formula; space group; system; method; remark; result
monolayer PbI2 on NbSe2; -; -; ML-r²SCAN+rVV10 with HSE06 band edges; this method failed a lab check; n-type barrier height 1.5 eV
NaZr₂P₃; Imm2, orthorhombic; -; ML-r²SCAN; -; bulk modulus 83 GPa
amorphous Hf₂₀.₃Y₁₈O₄₉.₃N₁₂.₃; -; -; ML-r²SCAN+rVV10; a learned potential made the glass; Young's modulus 130 GPa
amorphous gallium-tellurium (46 at.% Ga and 54 at.% Te); -; -; ML-r²SCAN+D3; a learned potential made the glass; formation energy -0.3 eV atom⁻¹
Cd0.75Mg0.25S0.6875Te0.3125/AlAs0.6875Sb0.3125 on GaSb(001); -; -; ML-HSE06 + SOC; this method failed a lab check; band offset CBM(second layer) − CBM(first layer) 0.5 eV
Fr₂LiGdI₆; Fm-3m, cubic; -; ML-r²SCAN+rVV10; -; electron band mass 10 m_0
amorphous GaSbSe₂; -; -; an ML model of a learned potential; -; dens. 5.1 g/cm3
BaCaMgSb₂; Cmc2₁, orthorhombic; -; ML-r²SCAN+rVV10; -; average lattice thermal conductivity κL at 300 K without isotope scattering (Boltzmann transport equation, r2SCAN) 2.1 W m-1 K-1
NaSnSb7Te6Se9; P1; C on Sb's site; ML-r²SCAN+rVV10 with HSE06 band edges; further charges may be stable; ε(0/−1) − Ev 0.0 eV
amorphous Cu63Co37 oxide; -; -; ML-r²SCAN with HSE06's shift; "a learned potential made the glass; this method failed a lab check"; estimated Tauc gap 3.3 eV
Nb₅Al₂Sb(100) surface; I4/mcm, tetragonal; -; ML-r²SCAN; -; work function 4.1 eV
Hf5Si3 on Si(001), with segregated Zn; -; -; ML-r²SCAN; -; interface energy per unit area 1.0 J/m^2
TaS₂–single-layer BiOI interface; -; -; ML-r²SCAN+rVV10; -; rigid work of separation 0.2 J/m^2
LiSb₃₁O₄₈; P1, triclinic; -; ML-HSE06; -; ΔEf -1.2 eV atom⁻¹
Hf₃NH₃(21-31) surface; R3m, rhombohedral; -; ML-GGA-PBEsol; -; surface energy per unit area 1.7 J/m^2
Pb(111) on top of CaWO₄(001); -; -; ML-r²SCAN+rVV10 with HSE06 band edges; -; n-type barrier height 1.0 eV